In place of calculations or measurements, all entries below give a machine-learned model's estimate of what the named method would yield. Some random noise has been added.

If ML-HSE06 is used for the nearest-neighbour pair of Pd on the Zr sublattice and a single Ru atom replacing Zr in ZrO2 (P21/c), the resulting binding energy (energy released when two neutral defects form a neutral pair) is 0.7 eV.
With exchange and correlation described by ML-r2SCAN, the separation energy per unit area (after relaxation, impurity kept on the side that minimizes the energy) for the interface between Ni(001) and β-YF3-type YF3(111) containing an amount of Ti equivalent to 0.89 ML (remark: not checked against measurements) is 1.2 J/m².
The ML-r2SCAN number for the relaxed separation work of a layer of Ag(001) on a substrate of molybdenum disilicide-type WSi2(001) with 2.2e14 atoms/cm² of B sandwiched between them (remark: not checked against measurements) is about 1.55 J/m².
For the binding energy (cost of moving the two defects far apart, all species neutral) for an interstitial Al atom as a nearest neighbour of a single Ru atom replacing Ge in SiGe, ordered as zinc blende (the real alloy is random), the ML-HSE06 value is about 2.3 eV.
If ML-r2SCAN is used for the Ni interstitial at the interface between Os and Si(110) (remark: an idealized interface), the resulting segregation energy (energy change on moving the dopant from inside the semiconductor to its most stable interface site) is -1.34 eV.
Result for the PtGe/Si(111) interface with an interstitial S atom (remark: an idealized interface), ML-r2SCAN level, solute segregation energy (energy with the dopant at its preferred interface site less that with it in the semiconductor): -1.3 eV.
